crystal & symmetry & theory & G-modulus [GPa] \\
\hline
rhombohedral HgPbF6 & R-3 & ML-r2SCAN & 10.5 \\
trigonal Zn6Y11Al3Si6N26 & P3 & ML-r2SCAN & 95 \\
triclinic CoV3(PO4)4 & P1 & ML-r2SCAN+U & 52 \\
Cs2Rb4Ta3Tl3O12 & Cm & ML-r2SCAN & 8.8 \\